Estimated by a model fitted to DFT

## MgBe2N2(0001) covered by Ti3SiC2(0001)
surrogate r2SCAN+rVV10 results
remark: this method failed a lab check: work of separation
work of separation: 3.36 J m⁻²

## TiCoSb(110) covered by CaIn2P2(10-10)
surrogate r2SCAN+rVV10 results
work of separation: 1.44 J m⁻²

## Mg(0001) covered by Ta2C(01-11)
surrogate r2SCAN+rVV10 results
work of separation: 2.6 J m⁻²

## Mg3Sb2(0001) covered by SrMg2Bi2(0001)
surrogate r2SCAN+rVV10 results
work of separation: 1.37 J m⁻²

## TiO2(101) (I41/amd) covered by TmIn3(110)
surrogate r2SCAN+rVV10 results
remark: this method failed a lab check: work of separation
work of separation: 1.4 J m⁻²

## SrS2(100) covered by TiB(101)
surrogate r2SCAN+rVV10 results
remark: this method failed a lab check: work of separation
work of separation: 3.9 J m⁻²

## Dy(10-11) covered by Os(10-11)
surrogate r2SCAN+rVV10 results
work of separation: 4.31 J m⁻²

## ErMg(110) covered by ZrW2(111)
surrogate r2SCAN+rVV10 results
work of separation: 3.54 J m⁻²

## Pnma Cr3C(010) on Im-3m Cr(100)
surrogate r2SCAN+rVV10 results
work of separation: 4.71 J m⁻²

## ScAlN2(010) [wurtzite (10-10)] covered by Ca4Sb2O(001)
surrogate r2SCAN+rVV10 results
work of separation: 1.01 J m⁻²

## TiRu(110) covered by LuIr2(100)
surrogate r2SCAN+rVV10 results
work of separation: 4.4 J m⁻²

## CrB(021) covered by RuO2(100)
surrogate r2SCAN+rVV10 results
work of separation: 4.88 J m⁻²